Estimates, from a fitted model

# ML-estimated refractive index; ML-estimated modulus of compression [GPa]; ML-estimated enthalpy of formation [eV/at.]
AlNaS8Se2 is 2.21 15.8 -0.48
GaO4RbTi is 1.72 47.3 -2.69
Cs3FeBr4NO3 is 1.75 15.4 -1.41
Co2K2O12S3 is 1.59 41.0 -1.76
Na0.4Li0.6O2 is 1.65 32.0 -0.97
B3F16FeK4 is 1.33 24.4 -3.08
BrLiO3 is 1.71 30.4 -0.74
sulfur tetrabromide (space group P31c) is 2.30 8.0 -0.13
Cl4H4K2NiO2 is 1.60 20.6 -1.40
AgFe3K6O14Se2 is 1.78 46.3 -1.59
Ca3Fe2H12O12 is 1.76 63 -1.65
BBr is 1.86 12.2 -0.33
In3N4 is 2.83 144 0.10
RbAg(CN)2 is 1.49 14.6 0.04
As3Bi2Cs3Ga4O18 is 1.82 47.6 -1.84
BaI11Yb3 is 2.12 16.2 -1.62
RbAlSbO4F is 1.66 83 -2.55
BaSrPSe3F is 2.30 33.6 -1.96
Sr(BrO3)2 (space group Pa-3) is 1.69 32.2 -0.81
Ga3GeKO7 is 1.73 86 -2.19
Br6SnTl2 is 2.09 17.3 -0.93
Zn0.873Cu0.097Mg0.014Fe0.01Ca0.006CO3 is 1.77 109 -1.66
(OH4)2TiF6 is 1.38 16.9 -1.81